Rough figures, taken from calculations and perturbed at random.

Our approximate hybrid DFT (HSE06) estimate of the metastable (−2/−3) thermodynamic transition level below the conduction band edge for Si_Zr–Y_Zr in monoclinic O2Zr (remark: some electrons of Si_Zr–Y_Zr(-3) may be the host's own) is about 0.1 eV.
The entry for a MoxW1−xS2 (x = 0.25)/PtSSe heterobilayer (remark: this method failed a lab check: barrier for holes) records the approximate r2SCAN+rVV10 with HSE06 band edges Ev(bottom layer) - Ev(top layer) as about -0.36 eV.
Note on an YOBr/WSi2N4 heterobilayer (remark: this method failed a lab check: barrier for holes): Ev(bottom layer) - Ev(top layer) with approximate r2SCAN+rVV10 with HSE06 band edges is 2.9 eV.
With the approximate hybrid DFT (HSE06) functional, the maximum E_saddle among steps that move the dopant for vacancy-mediated antimony diffusion on the carbon sublattice in diamond-cubic C (Fd-3m, 1- charge state) (remark: r2SCAN's barrier changed by -0.91 eV from the smaller supercell to the larger, so it may not be converged in the cell's size) works out to about 10.28 eV.
With exchange and correlation described by approximate DFT (r2SCAN), the segregation energy from bulk Ge for substitutional Sb on Ge or Si sites at the Si0.5Ge0.5/Ge(001) interface (0.78×10¹⁴ atoms/cm²) (remark: the alloy is an ordered stand-in) is -0.13 eV.
